According to ML-DFT (r2SCAN), Ag1 Se2 in #14 has a distance to the next conduction band of 0.17 eV.

At the ML-DFT (r2SCAN) level, At1 Cs1 O8 S2 in #12 shows a distance to the next conduction band of 0.77 eV.